We take the ML-estimated thermal conductivity of Ca2.958Mn0.003Pr0.0891Eu0.0099Al1.94Si3O12 to be 7.1 W/(m K). We take the ML-estimated electrical resistivity of CePtIn3.82Zn0.18 to be 37.2 μΩ cm. We take the ML-estimated band-gap energy of InSb2Se4Cl to be 1.27 eV. We take the ML-estimated elastic constant C11 of Te$_{0.06}$W$_{0.94}$O$_{3}$ to be 220 GPa. We take the ML-estimated formation enthalpy of RbGaSe$_{2}$ to be -1.12 eV/at.. We take the ML-estimated volume per atom of Rb$_{3}$Er$_{2}$Br$_{9}$ to be 34.9 Å³. We take the ML-estimated thermal conductivity of Li$_{0.87}$Ag$_{0.13}$InSe$_{2}$ to be 1.73 W/(m K). We take the ML-estimated formation enthalpy of Cs$_{2}$HgSNO$_{7}$ to be -1.35 eV/at.. We take the ML-estimated band-gap energy of SnCu2SiSe4 to be 2.00 eV. We take the ML-estimated Debye temperature of La$_{2}$Mn$_{2}$S$_{5}$ to be 279 kelvin. We take the ML-estimated band-gap energy of SrPrAgTe3 to be 1.49 eV. We take the ML-estimated band-gap energy of K$_{2}$NbCu$_{0.4}$Ag$_{0.6}$S$_{4}$ to be 3.09 eV.